Machine-learning estimates for real and hypothetical materials (not first-principles results).

GaAsS4 in P21/c by ML-r2SCAN+rVV10 -> mean electron effective mass 1.03 m_e
C13H9TcOS in No. 4 by ML-r2SCAN+rVV10 -> mean electron effective mass 7.5 m_e
CuLa3GeS7 in No. 173 by ML-r2SCAN+rVV10 -> mean electron effective mass 0.96 m_e
C14H14AgCl5O3 in P2/c by ML-r2SCAN+rVV10 -> mean electron effective mass 4.2 m_e
CsClF4 in No. 71 by ML-DFT (r2SCAN) -> mean electron effective mass 3.1 m_e
CaAl2GeO6 in P-1 by ML-HSE06 with spin-orbit coupling where it matters, over all directions -> mean electron effective mass 0.45 m_e
ThBa2CaS5 in No. 71 by ML-r2SCAN+rVV10 -> mean electron effective mass 0.58 m_e
ordered LaBr2.5Cl0.5 in No. 6 by ML-r2SCAN+rVV10 -> mean electron effective mass 35 m_e